1. GaAl2N3 (Cc), Mg on Ga's site, in the growth that favours it most: ML-r²SCAN with HSE06 band edges (remark: further charges may be stable) defect formation energy ΔH$_{D}$,q (q = +2, E$_{F}$ = E$_{V}$) 2.23 eV
2. WMnCo (No. 46): ML-r²SCAN ε″(633 nm) 33.6
3. PtYIn4 (Amm2): ML-r²SCAN atomic volume 23.1 Å³ per atom
4. MgZrO$_{3}$ (No. 2): ML-r²SCAN C66 62.0 GPa
5. Si$_{8}$Te$_{7}$Pd$_{47}$Pb (No. 164): ML-r²SCAN ρ$_{0}$ × λ 23.8 ×10⁻¹⁶ Ω m²
6. AgZnCl3 (C2/c): ML-r²SCAN+rVV10 electron effective mass for density of states calculations 0.39 m0
7. Ba5Sb4 (Cmce), interstitial H, in the growth that favours it most: ML-r²SCAN+rVV10 with HSE06 band edges (remark: further charges may be stable) defect formation energy ΔH$_{D}$,q (q = -1, E$_{F}$ = E$_{V}$) 1.42 eV
8. CaSc2PdPt2Sn3 (Amm2): ML-r²SCAN mean acoustic wave velocity 2.65 km/s